Estimated by a model fitted to DFT

Q: What does ML-DFT-HSE06 give for Re on Hf's site next to Sb on Hf's site in HfSiO4 (space group I41/amd)?
A: The binding energy (Re_Hf (q = -1) + Sb_Hf (q = -1) -> (Re_Hf–Sb_Hf) (q = -2), positive means attraction) is 0.19 eV.

Task: estimate the ML-DFT-HSE06 result for a Be_Mg-C_O pair in B1 magnesium oxide.
Answer: binding energy (neutral defects, positive means attraction) 1.07 eV

Task: estimate the ML-predicted DFT-HSE06 result for a F_As-Se_As pair in zinc-blende aluminum arsenide.
Answer: binding energy (neutral defects, positive means attraction) 0.96 eV

Q: What does ML-DFT-HSE06 give for a C_Al-Co_i pair in sapphire (alumina) (remark: shallow levels aren't counted)?
A: The charge-state transition level (3-/4-) referenced to the VBM is 7.1 eV.

Task: estimate the ML-DFT-HSE06 result for Li on In's site next to Si on Ga's site in CuAu-I ordered InGaAs2 (space group P-4m2) (an ordered alloy).
Answer: binding energy (neutral defects, positive means attraction) 0.99 eV

Q: What does estimated DFT-HSE06 give for a C_i-Ga_i pair in beta-gallium oxide (space group C2/m) (remark: shallow levels aren't counted)?
A: The charge-state transition level (3+/+) referenced to the VBM is 3.37 eV.

Task: estimate the ML-estimated DFT-HSE06 result for a Cl_C-Sc_Si pair in 4H-silicon carbide (space group P63mc).
Answer: binding energy (Cl_C (q = -1) + Sc_Si (q = -1) -> (Cl_C–Sc_Si) (q = -2), positive means attraction) 0.78 eV

Task: estimate the ML-predicted DFT-HSE06 result for a Zn_Ge-N_i pair in rutile germanium dioxide (space group P42/mnm) (remark: shallow levels aren't counted).
Answer: charge-state transition level (0/-) under the CBM 1.75 eV